# Predictions of a model fitted to DFT for possibly hypothetical materials

At the ML-r2SCAN level, a (101)-oriented ReAlGe surface (P2$_1$/m) shows a *CO adsorption energy ΔE from r2SCAN of -2.31 eV.
According to an ML model of the study of adsorption in HSE06+D4 (starting from r²SCAN's structures), the (11-1) surface of ZrTi6CrN3 (C2/m) has a S adsorption energy (HSE06+D4) of -3.88 eV.
According to an ML model of the study of adsorption in HSE06+D4 (starting from r²SCAN's structures), a (11-1)-oriented Ce$_2$Ir$_2$Al surface (C2/c) has a S adsorption energy (HSE06+D4) of -3.11 eV.
According to ML-RPBE, a (101)-oriented CaNiBi surface (I4$_1$md) has a RPBE ΔE$_{ads}$(*H) of -0.53 eV.
According to ML-RPBE, a (110)-oriented LiCoAl$_2$ surface (Fm-3m) has a CO adsorption energy (RPBE) of -1.59 eV.
At the ML-r2SCAN level, a (11-1)-oriented Al$_{13}$Zn$_2$Cr$_2$Ge$_4$ surface (Pm) shows a *CH$_3$ adsorption energy ΔE from r2SCAN of 0.20 eV.
At the ML-RPBE level, a (010)-oriented Zr$_2$AgC surface (Cmcm) shows a RPBE ΔE$_{ads}$(*N) of -1.37 eV.
According to ML-RPBE, a (110)-oriented GdRuP$_2$O$_7$ surface (P2$_1$/c) has a RPBE ΔE$_{ads}$(*H) of -0.41 eV.
At the ML-RPBE level, a (310)-oriented Os$_4$In$_{13}$ surface (C2/m) shows a RPBE ΔE$_{ads}$(*N) of -0.20 eV.
At the ML-r2SCAN level, a (211)-oriented HfZr$_2$Pt$_2$ surface (P4/mbm) shows a r²SCAN adsorption energy of F of -2.99 eV.
At the ML-r2SCAN level, a (01-18)-oriented Nb$_3$ZrN$_4$ surface (R-3m) shows a *HCOO adsorption energy ΔE from r2SCAN of -2.86 eV.
At the ML-BEEF-vdW, on RPBE's structures level, the (010) surface of Ca3InGa (Cmcm) shows a H adsorption energy (BEEF-vdW) of -0.38 eV.
According to ML-RPBE, a (10-11)-oriented Fe$_2$Pt$_7$ surface (P-31m) has an OOH adsorption energy (RPBE) of 3.48 eV.
At the ML-RPBE level, a (0001)-oriented WB$_2$C$_2$ surface (P-6m2) shows a RPBE ΔE$_{ads}$(*H) of -0.89 eV.
According to ML-RPBE, a (114)-oriented ZrGa$_3$ surface (I4/mmm) has a NH adsorption energy (RPBE) of -0.24 eV.
At the ML-BEEF-vdW, on RPBE's structures level, a (100)-oriented Sc$_4$Ti$_9$Ga$_{12}$Mo$_6$Au surface (P2/m) shows an O adsorption energy (BEEF-vdW) of -2.54 eV.